Output of a DFT surrogate for real and hypothetical materials.

Calculations on BaV4O8 [C2/m] with ML-HSE06 yield an optical index n of 2.1.
Calculations on MgRaSi2O6 [C2/c] with ML-HSE06 yield an optical index n of 1.7.
Calculations on Cd2HgCaSe4 [I-42m] with ML-HSEsol, of the electrons alone, at long wavelengths yield an optical index n of 2.4.
Calculations on VZrAlO6 [P312] with ML-r2SCAN+U and HSE06 yield an optical index n of 2.3.
With ML-HSE06, we obtain for ordered Li0.5Na0.5NbO3 [C2/c] an optical index n of 1.9.
With ML-r²SCAN, we obtain for lanthanum hydride oxide [P-6m2] an optical index n of 2.2.
Calculations on La10Ra5Te8O12 [I-42d] with ML-r2SCAN, of the electrons alone, at long wavelengths yield an optical index n of 2.4.
Calculations on PbSO4 [P21/c] with ML-r²SCAN yield an optical index n of 1.9.
With ML-HSE06, we obtain for Mn2PtO4 [I4_1/amd] an optical index n of 2.5.
Calculations on Cr2Mg3O8 [P1] with ML-r2SCAN+U and HSE06 yield an optical index n of 2.0.
With ML-r2SCAN and r2SCAN+rVV10, we obtain for CuLaSrTeS2 [P3m1] an optical index n of 2.6.
With ML-HSE06, we obtain for Tc3AlCu3LaO12 [R-3] an optical index n of 2.7.
Calculations on K2YbMgAs2 [C2/c] with ML-r²SCAN yield an optical index n of 2.7.
Calculations on ReSc3O7 [P-4] with ML-r2SCAN and HSE06 yield an optical index n of 2.3.
Calculations on holmium orthoniobate [C2/c] with ML-HSE06 yield an optical index n of 2.1.
With ML-LDA, of the electrons alone, at long wavelengths, we obtain for ZrScNdBaO6 [C2/m] an optical index n of 2.2.
Calculations on AgFeW2O8 [C2/m] with ML-HSE06 yield an optical index n of 2.1.
With ML-r2SCANh, of the electrons alone, at long wavelengths, we obtain for Ge2MgO5 [Cmc2_1] an optical index n of 1.8.
With ML-r²SCAN, we obtain for Ru2Lu2O7 [Fd-3m] an optical index n of 2.7.
With ML-r²SCAN, we obtain for Sr2ZnB2O6 [Cm] an optical index n of 1.7.
Calculations on Ag2CaSiS4 [I222] with ML-r2SCAN, of the electrons alone, at long wavelengths yield an optical index n of 2.4.
Calculations on Ba6Rb3Sb4SeS14 [I-4] with ML-PBEsol+U, on the structure from r2SCAN+rVV10, of the electrons alone, at long wavelengths yield an optical index n of 2.4.
Calculations on NbKO2 [P-62m] with ML-r²SCAN yield an optical index n of 2.8.
With ML-r2SCAN, of the electrons alone, at long wavelengths, we obtain for KMo2N3 [Cmc21] an optical index n of 3.5.